ML-r2SCAN+rVV10 predicts that the (10-10) surface of KAcSe2 (P63/mmc) has a surface energy of 0.6 J/m2.

an ML model of a dielectric-dependent hybrid with spin–orbit coupling gives CaSnO3/Ba0.5Sr0.5TiO3 on PbHfO3(001) (remark: this method failed a lab check) a hole barrier from the first layer into the second of -1.0 eV.